Machine-learning estimates, not calculations

ML-estimated r2SCAN+rVV10 predicts that cubic MgAl₂O₄(111) with a monoclinic Pd₅B₂(100) overlayer (remark: this method failed a lab check: work of separation) has a separation work of 2.35 J m-2.
ML-estimated r2SCAN+rVV10 gives fcc Rh(110) with a cubic YIr₂(110) overlayer a separation work of 5.25 J m-2.
ML-estimated r2SCAN+rVV10 predicts that I-42d MgGeAs2(100) on P63/mmc GaS(0001) has a separation work of 0.26 J m-2.
ML-estimated r2SCAN+rVV10 predicts that rhombohedral Sb₂TeSe₂(0001) with a cubic YZn(100) overlayer (remark: this method failed a lab check: work of separation) has a separation work of 2.48 J m-2.
ML-estimated r2SCAN+rVV10 predicts that Pnma NiSi(001) on Fm-3m CaO(100) (remark: this method failed a lab check: work of separation) has a separation work of 1.47 J m-2.
ML-estimated r2SCAN+rVV10 predicts that R-3m CuInO2(01-12) on I41/amd TbPO4(100) has a separation work of 1.21 J m-2.
ML-estimated r2SCAN+rVV10 predicts that orthorhombic Co₂Si(100) with a rhombohedral LiPb(011̄2) overlayer has a separation work of 2.29 J m-2.
ML-estimated r2SCAN+rVV10 gives monoclinic HfS₃(001) with a tetragonal PaAs₂(001) overlayer (remark: this method failed a lab check: work of separation) a separation work of 0.35 J m-2.
ML-estimated r2SCAN+rVV10 gives P4/mmm NbRu(111) on Pm-3m FeNi3(110) a separation work of 4.68 J m-2.
ML-estimated r2SCAN+rVV10 predicts that tetragonal MoSi₂(101) with a TiSi₂(001) (Fddd) overlayer has a separation work of 3.25 J m-2.
ML-estimated r2SCAN+rVV10 gives cubic K₂SiF₆(110) with a hexagonal Zr₅Al₃C(101̄0) overlayer (remark: this method failed a lab check: work of separation) a separation work of 0.64 J m-2.
ML-estimated r2SCAN+rVV10 gives half-Heusler HoNiSb(110) with a cubic YbHg(110) overlayer (remark: this method failed a lab check: work of separation) a separation work of 1.89 J m-2.
ML-estimated r2SCAN+rVV10 predicts that TaN(112̄0) (P6̄m2) with a cubic V₃Sn(100) overlayer has a separation work of 4.53 J m-2.
ML-estimated r2SCAN+rVV10 predicts that P63/mmc Ti2AlN(0001) on P63/mmc MoTe2(0001) (remark: this method failed a lab check: work of separation) has a separation work of 1.88 J m-2.
ML-estimated r2SCAN+rVV10 gives P6/mmm ScB2(0001) on P63/mmc Hf(0001) a separation work of 8.5 J m-2.
ML-estimated r2SCAN+rVV10 gives cubic Ir(111) with a cubic Ti₂C(111) overlayer a separation work of 6.27 J m-2.